Properties predicted by machine learning for possibly hypothetical materials (not first-principles results)

ML-r2SCAN+rVV10 predicts that Ag2BiTlS4 in Pmn21 has an effective electron mass in the c direction of 0.44 m_e.

ML-DFT-r2SCAN gives Ca2SmNb3CoC3 in R3, no. 146 a F_vib(100 K) of 48.8 meV/atom.

ML-DFT-r2SCAN gives V6NiPt intermetallic in Pm-3, no. 200 a longitudinal sound velocity of 6.36 km/s.

ML-DFT-r2SCAN gives La3Rh4Zn4 in Immm an ε″ (interband, 1.25 eV) of 35.1.

ML-r2SCAN+rVV10 predicts that the (101) facet of AgPb4Se4Cl in P4/n, no. 85 (from the bulk band edges) has an electron affinity (EA) of 3.67 eV.

ML-DFT-r2SCAN gives the hafnium nickel silicide Hf3Ni2Si3 in Cmcm, no. 63 a cohesive energy per atom with spin-orbit coupling (SOC) of 6.05 eV per atom.

ML-DFT-r2SCAN predicts that VCu2Zn intermetallic in Pmma, no. 51 has a L* value of 80.8.

ML-r2SCAN with HSE06 band edges gives a Sr-on-Ag antisite in strontium silver bismuth sulfide Sr2AgBiS4 in Fmm2, no. 42 (in the growth that favours it most) (remark: further charges may be stable) an E_f(q = +1, EF = E_VBM) of -0.51 eV.

ML-r2SCAN shifted to the HSE06 gap predicts that the calcium manganese zinc phosphide CaMnZnP2 in P2_1, no. 4 has a static refractive index n(0) of 3.12.

ML-DFT-r2SCAN gives Ge2SiS6 in Ibam a rate of change of the band gap with pressure of -20 meV/GPa.

ML-DFT-r2SCAN gives Tb2Pr2Ge21Ir5Rh5 in I-42m, no. 121 an intensity reflection coefficient at 550 nm of 50.0 %.

ML-r2SCAN+U predicts that SrFeSeO6 in P-31c, no. 163 has a formation energy per atom including spin-orbit coupling of -1.64 eV per atom.